# Predictions of a model fitted to DFT

Rb2VSe5 (C2), Rb vacancy, in the growth limit that most favours this defect / ML-r2SCAN+rVV10 with HSE06 band edges (remark: further charges may be stable) / defect formation energy at mid-gap: 0.56 eV
a-As4Sb19P77 / ML-r2SCAN+rVV10 (remark: a learned potential made the glass) / Young's modulus (Y): 32.5 GPa
InPt2Cu (Cmmm) / ML-r2SCAN meta-GGA / predicted band-gap energy: 0.00 eV
Y2MgZn2 (Cmmm) / ML-r2SCAN meta-GGA / predicted band-gap energy: 0.00 eV
Gd2Rh4O9 (Pbam), Rh on Gd's site, in the growth that favours it most / ML-r2SCAN with HSE06 band edges (remark: further charges may be stable) / defect formation energy at mid-gap: 1.22 eV
La4Cu3Sb8 (C2/c), (110) facet / ML-r2SCAN+rVV10 / E_vac − E_F: 4.14 eV
GaAl2N3 (Cc), H interstitial defect, in the growth limit that most favours this defect / ML-r2SCAN with HSE06 band edges (remark: further charges may be stable) / defect formation energy at mid-gap: 2.06 eV
Na3FeN2 (Ia-3) / ML-r2SCAN, quasi-harmonic to first order / α_V/3 at 300 K (r2SCAN): 18.4 ×10⁻⁶ K⁻¹